Approximate values from a learned model for real and hypothetical materials (not calculations).

compound  space group  system  functional  remark  result
NbPd3Pt4  No. 139  (112) surface plane  ML-r2SCAN  -  γ_surf 2.0 J/m^2
NaLuMgP2  No. 225  -  ML-r2SCAN  -  bulk elastic modulus 62 GPa
a-Si0.61Al0.3La0.09O1.313N0.328  -  -  ML-r2SCAN  a learned potential made the glass  predicted electronic gap counting tail states 3.5 eV
MgPbS3F  C2221  -  ML-r2SCAN+rVV10  -  predicted energy gap 0.3 eV
amorphous As25Ge10Sc9S56  -  -  an ML model of a learned potential  -  dens. 3.0 g/cm³
CaSc2In9  No. 123  -  ML-r2SCAN  -  shear elastic modulus 24 GPa
NiPt3  No. 194  (10-11) surface plane  ML-r2SCAN  -  γ_surf 1.8 J/m^2
SiC  F-43m  Al on Si's site  ML-HSE06  further charges may be stable  charge-state transition level (-/0) referenced to the VBM 0.2 eV